Sr3MgGe2O8 [P-3m1]; ML-r²SCAN; r²SCAN bandgap excluding SOC: 4.63 eV